Machine-learning estimates, not calculations

{"formula": "film of ScAl3C3(0001) (P6_3/mmc) on SrBiO3(011) (P2_1/c)", "xc": "estimated r2SCAN+rVV10", "separation work [J/m²]": 3.24}
{"formula": "film of Nb2Se(001) (C2/m) on SrSn(010) (Cmcm)", "xc": "estimated r2SCAN+rVV10", "separation work [J/m²]": 0.85}
{"formula": "Pnma PdSi(011) on Pmn21 Ag3PSe4(110)", "xc": "estimated r2SCAN+rVV10", "remark": "this method failed a lab check: work of separation", "separation work [J/m²]": 1.14}
{"formula": "film of Mg(10-11) (P6_3/mmc) on Co(0001) (P6_3/mmc)", "xc": "estimated r2SCAN+rVV10", "separation work [J/m²]": 2.69}
{"formula": "film of Cu(100) (Fm-3m) on LiI(100) (Fm-3m)", "xc": "estimated r2SCAN+rVV10", "remark": "this method failed a lab check: work of separation", "separation work [J/m²]": 0.58}
{"formula": "film of Ti2N(110) (P4_2/mnm) on PdTe(10-11) (P6_3/mmc)", "xc": "estimated r2SCAN+rVV10", "separation work [J/m²]": 3.65}
{"formula": "film of CuBS2(110) (I-42d) on RbAlF4(100) (P4/mbm)", "xc": "estimated r2SCAN+rVV10", "separation work [J/m²]": 0.27}
{"formula": "film of TbAs(100) (Fm-3m) on In(110) (I4/mmm)", "xc": "estimated r2SCAN+rVV10", "separation work [J/m²]": 0.84}
{"formula": "film of Cs2SnCl6(111) (Fm-3m) on RbNdS2(0001) (R-3m)", "xc": "estimated r2SCAN+rVV10", "separation work [J/m²]": 0.28}
{"formula": "film of ErMg(100) (Pm-3m) on ScAl3(110) (Pm-3m)", "xc": "estimated r2SCAN+rVV10", "separation work [J/m²]": 2.38}
{"formula": "Pm-3n Nb3Au(100) on Im-3m Nb(100)", "xc": "estimated r2SCAN+rVV10", "separation work [J/m²]": 4.4}
{"formula": "RuAl(110) coating on delafossite-structured PtCoO2(11−20)", "xc": "estimated r2SCAN+rVV10", "remark": "this method has passed no lab check, and failed one on pairs that react", "ideal work of separation (W_sep) [J/m²]": 3.01}
{"formula": "film of Au(110) (Fm-3m) on SrZrN2(10-14) (R-3m)", "xc": "estimated r2SCAN+rVV10", "remark": "this method failed a lab check: work of separation", "separation work [J/m²]": 1.47}
{"formula": "film of CuRhO2(01-12) (R-3m) on CrN(100) (Fm-3m)", "xc": "estimated r2SCAN+rVV10", "separation work [J/m²]": 2.99}
{"formula": "Zr(0001) coating on Ti-terminated 312 MAX-structured Ti3SiC2(0001)", "xc": "estimated r2SCAN+rVV10", "remark": "this method has passed no lab check, and failed one on pairs that react", "ideal work of separation (W_sep) [J/m²]": 3.93}
{"formula": "film of DyH2(110) (Fm-3m) on YNiSb(110) (F-43m)", "xc": "estimated r2SCAN+rVV10", "remark": "this method failed a lab check: work of separation", "separation work [J/m²]": 1.63}
{"formula": "Cmcm YGe(010) on Pm-3m YB6(110)", "xc": "estimated r2SCAN+rVV10", "separation work [J/m²]": 2.85}
{"formula": "film of PtSn2(110) (Fm-3m) on BaO2(001) (I4/mmm)", "xc": "estimated r2SCAN+rVV10", "remark": "this method failed a lab check: work of separation", "separation work [J/m²]": 0.52}
{"formula": "Pm-3m LaPd3(100) on Im-3m Nb(100)", "xc": "estimated r2SCAN+rVV10", "separation work [J/m²]": 4.41}
{"formula": "Pd(001) on Al-ended Ti3AlC2(0001) (312 MAX structure)", "xc": "estimated r2SCAN+rVV10", "remark": "this method has passed no lab check, and failed one on pairs that react", "ideal work of separation (W_sep) [J/m²]": 5.06}
{"formula": "Li(110) coating on Si3N4(10−10) (β-silicon nitride type)", "xc": "estimated r2SCAN+rVV10", "remark": "this method failed its lab check", "ideal work of separation (W_sep) [J/m²]": 1.8}
{"formula": "film of FeAs2(001) (Pnnm) on MgI2(01-11) (P-3m1)", "xc": "estimated r2SCAN+rVV10", "separation work [J/m²]": 0.6}
{"formula": "P63/mmc Sr(0001) on P63mc InN(10-10)", "xc": "estimated r2SCAN+rVV10", "remark": "this method failed a lab check: work of separation", "separation work [J/m²]": 2.08}
{"formula": "Fm-3m TaC(100) on P6/mmm LaCu2(0001)", "xc": "estimated r2SCAN+rVV10", "separation work [J/m²]": 2.26}
{"formula": "film of TiRe(100) (Pm-3m) on Ag3PS4(100) (Pmn2_1)", "xc": "estimated r2SCAN+rVV10", "remark": "this method failed a lab check: work of separation", "separation work [J/m²]": 3.34}
{"formula": "film of InP(111)B (F-43m) on Ge4As2Te7(0001) (R-3m)", "xc": "estimated r2SCAN+rVV10", "separation work [J/m²]": 0.37}
{"formula": "film of Ba2NF(0001) (R-3m) on BaCu2Se2(100) (Pnma)", "xc": "estimated r2SCAN+rVV10", "separation work [J/m²]": 0.85}
{"formula": "film of SrSe(100) (Fm-3m) on AuI(001) (P4_2/ncm)", "xc": "estimated r2SCAN+rVV10", "separation work [J/m²]": 0.26}
{"formula": "Cu(001) on VSi2(0001) (C40 structure)", "xc": "estimated r2SCAN+rVV10", "remark": "this method has passed no lab check, and failed one on pairs that react", "ideal work of separation (W_sep) [J/m²]": 3.36}
{"formula": "film of Pd3B(001) (Pnma) on TiN(100) (Fm-3m)", "xc": "estimated r2SCAN+rVV10", "separation work [J/m²]": 2}
{"formula": "Pm-3m YZn(110) on I41/a SrZnF4(101)", "xc": "estimated r2SCAN+rVV10", "remark": "this method failed a lab check: work of separation", "separation work [J/m²]": 2.29}
{"formula": "CoAl(110) coating on cubic perovskite-structured SrVO3(110)", "xc": "estimated r2SCAN+rVV10", "remark": "this method has passed no lab check, and failed one on pairs that react", "ideal work of separation (W_sep) [J/m²]": 1.4}